Approximate values from a learned model for possibly hypothetical materials (not simulated directly).

Sr<sub>2</sub>ZnSiS<sub>5</sub> (P4/nmm), Sb dopant on a Zn site (SbZn) by ML-HSE (remark: further charges may be stable) → (−/0) CTL above the VBM 2.11 eV
TiSiO4 (I41/a), Si on Ti's site by ML-r²SCAN with HSE06 band edges (remark: further charges may be stable) → (−/0) CTL above the VBM 4.20 eV